Predictions of a model fitted to DFT

compound & theory & remark & result \\
\hline
AuAl2 on Si(111), with interfacial Li & ML-r²SCAN with HSE06 band edges & this method failed a lab check & φBn 0.62 eV \\
amorphous Fe0.64Co0.18Ga0.1Ta0.08 & ML-r2SCAN & a learned potential made the glass; the modulus is about 15% above a fully relaxed glass's & Young's modulus E 146 GPa \\